Approximate values from a learned model (not calculations):

According to ML-r2SCAN, the (11-24) surface plane of KZnSb in No. 194 has an ionization potential of 3.89 eV.
According to ML-r2SCAN, the (110) surface plane of Tl2LaBr5 in No. 62 has an ionization potential of 6.52 eV.
At the ML-r2SCAN level, the (105) surface plane of KBa4AuS4 in No. 139 shows an ionization potential of 4.00 eV.
According to ML-r²SCAN+rVV10, the (100) surface plane of In2TeS2 in No. 109 has an ionization potential of 5.64 eV.
At the ML-r²SCAN+U level, the (001) surface of Bi2Ni2O5 in P2 shows an ionization potential of 4.40 eV.
At the ML-r2SCAN level, the (101) surface plane of VO(PO4) in No. 44 shows an ionization potential of 8.23 eV.
According to ML-r²SCAN+rVV10, the (001) surface plane of Cs2Rb3IO6 in No. 12 has an ionization potential of 2.07 eV.
According to ML-r2SCAN, the (10-2) surface plane of SrWMoO7 in No. 14 has an ionization potential of 7.93 eV.
At the ML-r2SCAN level, the (110) surface plane of Na2PbO3 in No. 36 shows an ionization potential of 5.04 eV.
According to ML-r2SCAN, the (001) surface of Ca2GdO2(O2) in C2/m has an ionization potential of 4.95 eV.
According to ML-r2SCAN, the (010) surface plane of Ca2GdSbO6 in No. 7 has an ionization potential of 5.90 eV.
At the ML-r2SCAN level, the (100) surface of BeCaGe2P4 in I-4 shows an ionization potential of 4.88 eV.
According to ML-r²SCAN+rVV10, the (02-21) surface of CaMg4O5 in R-3m has an ionization potential of 4.64 eV.
According to ML-r²SCAN+rVV10, the (20-1) surface of Sr2Ga3BiRh4O14 in Cm has an ionization potential of 4.25 eV.
According to ML-r²SCAN+U, the (110) surface of MgNiO2 in P4/mmm has an ionization potential of 5.07 eV.
According to ML-r2SCAN, the (02-1) surface of Li2Hf7Be4SiN14 in P-1 has an ionization potential of 4.54 eV.
At the ML-r2SCAN level, the (10-11) surface plane of SrMn2Sb2 in No. 164 shows an ionization potential of 3.84 eV.
At the ML-r2SCAN level, the (001) surface plane of Sc3Nb6AlZnSe4O12 in No. 14 shows an ionization potential of 4.39 eV.
According to ML-r²SCAN+rVV10, the (112) surface of NaLaNb4O12 in I4/mmm has an ionization potential of 6.95 eV.
According to ML-r2SCAN, the (01-15) surface plane of Rb7Si2O7(NO3) in No. 146 has an ionization potential of 2.97 eV.
According to ML-r2SCAN, the (001) surface plane of La2HfO5 in No. 14 has an ionization potential of 5.56 eV.
According to ML-r2SCAN, the (102) surface of TlRhF6 in P-421c has an ionization potential of 7.82 eV.
According to ML-r2SCAN, the (10-1) surface of NaTi2N3 in C2/c has an ionization potential of 4.38 eV.
At the ML-r2SCAN level, the (100) surface of SmTaO4 in P4/nbm (remark: 4f levels left out) shows an ionization potential of 6.86 eV.
At the ML-r²SCAN+rVV10 level, the (101) surface plane of Al3SbTe3 in No. 38 shows an ionization potential of 5.35 eV.
According to ML-r2SCAN, the (110) surface plane of HfZrSnO6 in No. 102 has an ionization potential of 7.54 eV.
At the ML-r2SCAN level, the (100) surface plane of OsSiS in No. 31 shows an ionization potential of 5.09 eV.
According to ML-r2SCAN, the (001) surface plane of CaTiHfO5 in No. 15 has an ionization potential of 6.52 eV.
According to ML-r²SCAN+rVV10, the (111) surface plane of LiYSe2 in No. 121 has an ionization potential of 5.34 eV.
At the ML-r²SCAN+rVV10 level, the (120) surface plane of ordered Mg0.5Cd0.5Se in No. 33 shows an ionization potential of 6.27 eV.
At the ML-r2SCAN level, the (100) surface of Ca4Ta6O19 in I23 shows an ionization potential of 7.07 eV.
At the ML-r2SCAN level, the (100) surface of Li2Ir6O13 in C2/m shows an ionization potential of 4.71 eV.